A machine-learned model estimated all of the following values to approximate the stated functional; they are not calculations or measurements. Some random noise has been added.

Note on a vacancy on the O sublattice next to Sr substituting for Al in Al2O3 (R-3c): neutral binding energy (referenced to the two isolated neutral defects, positive if pairing is favoured) with ML-estimated HSE06 is about 6.11 eV.
In the case of a complex of an adsorbed C atom and a single Co adatom at nearest-neighbour separation in monolayer WS2, the pairing energy (isolated neutral defects minus neutral pair, positive if bound) from ML-estimated HSE06 is about 1.30 eV.
The short answer is that the ML-estimated HSE06 interstitial-to-cluster binding energy for Cl at an interstitial site bound to the S4V cluster in silicon (remark: all defects neutral) is about 2.05 eV.
For the Sb_O substitutional defect directly beside Pd at an interstitial site in hafnon, HfSiO4, the binding energy (drop in energy from two distant neutral defects to one neutral pair) expected from ML-estimated HSE06 is 5.3 eV.
At the ML-estimated HSE06 level, the neutral-pair binding energy (positive when the pair is more stable than its separate neutral parts) for one Co atom in an interstitial position adjacent to the Ta interstitial in SiGe, ordered as zinc blende (the real alloy is random) is about 1.1 eV.
The binding energy (neutral pair relative to its separate neutral parts, positive if bound) for the nearest-neighbour pair of Ta at an interstitial site and the Au_Ge substitutional defect in germanium, according to ML-estimated HSE06, is 1.7 eV.
The short answer is that the ML-estimated HSE06 pair binding energy (energy of the isolated neutral defects minus that of the neutral pair) for silicon containing interstitial Al and a single In atom replacing Si as nearest neighbours is 1.69 eV.
For a single Hf interstitial adjacent to the Br_Ge substitutional defect in SiGe, ordered as zinc blende (the real alloy is random), the neutral-pair binding energy expected from ML-estimated HSE06 is about 2.49 eV.
At the ML-estimated r2SCAN level, the segregation energy for the Be-on-Si substitution where Gd meets Si(001) (remark: an idealized interface) is -1.71 eV.
The entry for one Mg atom in place of a host Si atom at the interface that Si(110) forms with HfW2 (remark: an idealized interface) records the ML-estimated r2SCAN dopant segregation energy as -2.9 eV.
Density functional theory with ML-estimated r2SCAN puts the bulk-to-interface transfer energy (dopant energy at the best interface site minus that in the semiconductor) for the FeB4/Si(110) heterointerface hosting interstitial Ag (remark: an idealized interface) at about -1.5 eV.
